These calculated values have been blurred a little, so none is exact

ferroelectric orthorhombic HfO2, La_Hf-La_Hf pair
functional: approximate HSE06 hybrid DFT
remark: the host may rearrange around La_Hf–La_Hf(+1); the host may rearrange around La_Hf(+1)
binding energy (positive if they attract) (La_Hf(0) + La_Hf(+1) → La_Hf–La_Hf(+1)): 0.71 eV

HfZrO4 (Pc), Y on Hf's site next to a vacancy of O, an ordered alloy
functional: approximate HSE06 hybrid DFT
binding energy (positive if they attract) (between neutral defects): 3.56 eV